# Neural-network predictions (not calculations)

We ran ML-r2SCAN+U on cubic Cr3CaO4 in Pm-3n, #223 and found that its predicted Eg is 1.16 eV.

When NaInSe2 (10-11) covered by CaGeN2 (110), fit 2 is calculated with ML-r2SCAN+rVV10 with HSE06 band edges, the valence band offset Ev(CaGeN2) − Ev(NaInSe2) is 0.38 eV.

We ran ML-r²SCAN on ScNbB3 in Cmcm and found that its incompressibility is 230 GPa.

When glassy Si31B32C19H18 (2.381 g/cm3) is calculated with ML-r2SCAN+rVV10 (remark: a learned potential made the glass), the E-modulus is 179 GPa.